Surrogate-model predictions

Q: What does ML-r2SCAN+rVV10 give for Pd(100) [Fm$\bar{3}$m] grown on Nb$_{21}$S$_8$(110) [I4/m]?
A: The work of separation is 4.71 J/m².

Q: What does ML-r2SCAN+rVV10 give for Pnnm OsP2(010) on P42/mnm SnO2(100)?
A: The work of separation is 1.67 J/m².